Surrogate-model predictions

- Pm-3n Nb3Ge (111)/P63/mmc K3Bi (10-10) stack: ML-estimated r²SCAN+rVV10 (remark: this method failed a lab check: work of separation) work of separation (WoS) 0.94 J/m2
- Cmcm AgCuS (100)/P63mc CdS (10-10) stack: ML-estimated r²SCAN+rVV10 work of separation (WoS) 0.68 J/m2
- Im-3m Mo (100)/Pm-3m KZnF3 (110) stack: ML-estimated r²SCAN+rVV10 (remark: this method failed a lab check: work of separation) work of separation (WoS) 1.57 J/m2
- P63/mmc Ti2InN(0001) on R-3m Bi2Te2Se(0001): ML-estimated r²SCAN+rVV10 (remark: this method failed a lab check: work of separation) work of separation (WoS) 2.21 J/m2
- Pm-3m SrMg (100)/F-43m GaAs (100) stack: ML-estimated r²SCAN+rVV10 (remark: this method failed a lab check: work of separation) work of separation (WoS) 2.65 J/m2
- P63/mmc Ta2GaC(0001) on P-31m Ta2N(0001): ML-estimated r²SCAN+rVV10 work of separation (WoS) 6.32 J/m2
- Pnnm CrB4 (101)/Fm-3m Th (100) stack: ML-estimated r²SCAN+rVV10 work of separation (WoS) 3.01 J/m2
- P63/mmc Mg (10-11)/I41md TaP (103) stack: ML-estimated r²SCAN+rVV10 work of separation (WoS) 1.86 J/m2
- Im-3m Na(111) on R3m InSe(0001): ML-estimated r²SCAN+rVV10 (remark: this method failed a lab check: work of separation) work of separation (WoS) 0.54 J/m2
- P63/mmc CuS (0001)/Fm-3m Al (111) stack: ML-estimated r²SCAN+rVV10 work of separation (WoS) 1.62 J/m2
- P63/mmc La (0001)/Cmcm Hf3AlN (021) stack: ML-estimated r²SCAN+rVV10 work of separation (WoS) 2.51 J/m2
- Fm-3m SrS (100)/P63mc BeO (10-10) stack: ML-estimated r²SCAN+rVV10 work of separation (WoS) 1.14 J/m2
- Pnma MoGe2 (101)/P42/nmc ZrO2 (001) stack: ML-estimated r²SCAN+rVV10 (remark: this method failed a lab check: work of separation) work of separation (WoS) 1.21 J/m2
- Fd-3m ZrMo2(100) on Pnnm PtGe2(110): ML-estimated r²SCAN+rVV10 work of separation (WoS) 3.72 J/m2
- Ir (001)–S-terminated Ti2SC (0001) interface: ML-estimated r²SCAN+rVV10 (remark: this method has passed no lab check, and failed one on pairs that react) interfacial cleavage energy 2.7 J/m2
- Pm-3m LuMg(110) on P63/mmc Cd(0001): ML-estimated r²SCAN+rVV10 work of separation (WoS) 1.86 J/m2